Surrogate-model predictions

Mo(110)/Ta2B(101) (CuAl2 structure); ML-r2SCAN+rVV10 (remark: this method has passed no lab check, and failed one on pairs that react); work of interfacial separation per unit area: 4.92 J m-2
Pm-3m CsAu(110) deposited on P2/c ScNbO4(110); ML-r2SCAN+rVV10; interface separation energy: 0.49 J m-2
Cu3Au(111)/MoO2(−101) (tugarinovite structure); ML-r2SCAN+rVV10 (remark: this method has passed no lab check, and failed one on pairs that react); work of interfacial separation per unit area: 1.24 J m-2
P63/mmc Ti(10-11) deposited on P-421c Pd4Se(110); ML-r2SCAN+rVV10; interface separation energy: 5.23 J m-2
Im-3m Ta(100) on F-43m SiC(100); ML-r2SCAN+rVV10 (remark: this method failed a lab check: work of separation); interface separation energy: 5.15 J m-2
Pm-3n W(100) deposited on Im-3m Li(100); ML-r2SCAN+rVV10; interface separation energy: 2.51 J m-2
RuAl(110)/TaN-terminated TaN(0001) (ε-TaN structure); ML-r2SCAN+rVV10 (remark: this method has passed no lab check, and failed one on pairs that react); work of interfacial separation per unit area: 2.77 J m-2
P4/nmm Bi2OS2(001) deposited on Pbcm PbO(100); ML-r2SCAN+rVV10; interface separation energy: 0.34 J m-2
Ir(001)/YB2(10−11) (aluminium diboride structure); ML-r2SCAN+rVV10 (remark: this method has passed no lab check, and failed one on pairs that react); work of interfacial separation per unit area: 4.47 J m-2
P6/mmm NbAu2(10-11) deposited on Fm-3m Al(100); ML-r2SCAN+rVV10; interface separation energy: 3.04 J m-2
Pm-3m LaPd3(110) on Fddd Sc2S3(001); ML-r2SCAN+rVV10 (remark: this method failed a lab check: work of separation); interface separation energy: 1.74 J m-2
Rh(111) on CdF2(110) (fluorite structure); ML-r2SCAN+rVV10 (remark: this method failed a lab check: a work of adhesion's change between two substrates); work of interfacial separation per unit area: 1.22 J m-2